Predictions of a model fitted to DFT for real and hypothetical materials (not simulated directly)

Ge23.3Ga5.5Hf5.5O65.8 glass / ML-r2SCAN+rVV10 (remark: a learned potential made the glass) / Young's modulus E: 67 GPa
interface of AlAs with ZnS0.25Te0.75, strained to ZnS0.25Te0.75 (001) / ML-HSE06+SOC (remark: this method failed a lab check) / CBO (ZnS0.25Te0.75 − AlAs): 0.26 eV